ML-r2SCAN gives the interface between crystalline HfTaC₂ and amorphous ZrO₂ (remark: a learned potential made the glass; this method failed a lab check) an eWF of 3.8 eV.
ML-r2SCAN gives the interface between CoRe and amorphous Al₂O₃ (remark: a learned potential made the glass; this method failed a lab check) an eWF of 4.4 eV.
ML-r2SCAN predicts that the interface between crystalline WMgC₂ and amorphous HfO₂, with 4.5 O/nm² at the interface (remark: a learned potential made the glass; this method failed a lab check) has an eWF of 3.8 eV.
ML-r2SCAN predicts that the interface between Pd₃Cr and amorphous ZrO₂ (remark: a learned potential made the glass; this method failed a lab check) has an eWF of 4.6 eV.
ML-r2SCAN predicts that ZrPt on amorphous HfO2 (remark: a learned potential made the glass; this method failed a lab check) has an eWF of 3.6 eV.
ML-r2SCAN gives the interface between largely disordered Ru₃Sr and amorphous HfO₂ (remark: a learned potential made the glass; this method failed a lab check) an eWF of 3.6 eV.
ML-r2SCAN predicts that the interface between Mo₃Si and amorphous ZrO₂, with 2 O/nm² at the interface (remark: a learned potential made the glass; this method failed a lab check) has an eWF of 4.2 eV.
ML-r2SCAN gives the interface between Mo₃V and amorphous Al₂O₃ (remark: a learned potential made the glass; this method failed a lab check) an eWF of 4.0 eV.
ML-r2SCAN predicts that the interface between crystalline Zr₃CrN₄ and amorphous Al₂O₃, with 2 O/nm² at the interface (remark: a learned potential made the glass; this method failed a lab check) has an eWF of 4.0 eV.
ML-r2SCAN gives crystalline NbPtN2 on amorphous HfO2 with 4.5 O/nm² between them (remark: a learned potential made the glass; this method failed a lab check) an eWF of 5.1 eV.
ML-r2SCAN gives Ni3Cu on amorphous Al2O3 (remark: a learned potential made the glass; this method failed a lab check) an eWF of 4.4 eV.
ML-r2SCAN gives the interface between crystalline TaTiC₂ and amorphous HfO₂ (remark: a learned potential made the glass; this method failed a lab check) an eWF of 4.1 eV.
ML-r2SCAN gives the interface between crystalline RhPb and amorphous Al₂O₃ (remark: a learned potential made the glass; this method failed a lab check) an eWF of 4.3 eV.
ML-r2SCAN gives the interface between crystalline IrV and amorphous ZrO₂ (remark: a learned potential made the glass; this method failed a lab check) an eWF of 4.2 eV.
ML-r2SCAN predicts that the interface between AlMo and amorphous HfSiO₄ (remark: a learned potential made the glass; this method failed a lab check) has an eWF of 4.0 eV.
ML-r2SCAN predicts that Sr on amorphous Al2O3 with 4.5 O/nm² between them (remark: a learned potential made the glass; this method failed a lab check) has an eWF of 3.2 eV.
ML-r2SCAN gives the interface between CrMn and amorphous HfO₂, with 4.5 O/nm² at the interface (remark: a learned potential made the glass; this method failed a lab check) an eWF of 4.4 eV.
ML-r2SCAN predicts that Ni3Be on amorphous HfO2 with 2 O/nm² between them (remark: a learned potential made the glass; this method failed a lab check) has an eWF of 4.5 eV.
ML-r2SCAN predicts that CuZn on amorphous HfSiO4 with 2 O/nm² between them (remark: a learned potential made the glass; this method failed a lab check) has an eWF of 4.7 eV.
ML-r2SCAN gives HfW on amorphous HfO2 (remark: a learned potential made the glass; this method failed a lab check) an eWF of 3.5 eV.
ML-r2SCAN gives crystalline VWN2 on amorphous Al2O3 with 4.5 O/nm² between them (remark: a learned potential made the glass; this method failed a lab check) an eWF of 5.2 eV.
ML-r2SCAN gives the interface between Pt₃Nb and amorphous ZrO₂, with 7 O/nm² at the interface (remark: a learned potential made the glass; this method failed a lab check) an eWF of 5.4 eV.
ML-r2SCAN predicts that crystalline Hf3PtN4 on amorphous ZrO2 (remark: a learned potential made the glass; this method failed a lab check) has an eWF of 4.0 eV.
ML-r2SCAN predicts that the interface between crystalline Mo₃Rh and amorphous HfO₂ (remark: a learned potential made the glass; this method failed a lab check) has an eWF of 4.1 eV.